Machine-learning estimates, not calculations

We ran ML-estimated HSE06 on beryllium replacing hafnium neighboring cobalt in an interstitial position (Be_Hf–Co_i) in baddeleyite-type hafnia and found that its binding energy (positive = bound) for Be_Hf′′ + Co_i^{•} -> (Be_Hf-Co_i)′ is 1.76 eV.
When silver replacing indium neighboring zinc replacing indium (AgIn–ZnIn) in cubic indium phosphide (F-43m) is calculated with ML-estimated HSE06, the binding energy (positive = bound) for neutral pair from neutral constituents is 0.29 eV.
We ran ML-estimated HSE06 on copper on a lattice site neighboring nitrogen on a lattice site (CuSi–NSi) in diamond cubic silicon and found that its binding energy (positive = bound) for neutral pair from neutral constituents is 1.8 eV.
When zirconium replacing germanium neighboring cobalt in an interstitial position (Zr_Ge–Co_i) in α-quartz germania is calculated with ML-HSE06, the binding energy (positive = bound) for Zr_Ge^{×} + Co_i′ -> (Zr_Ge-Co_i)′ is 0.6 eV.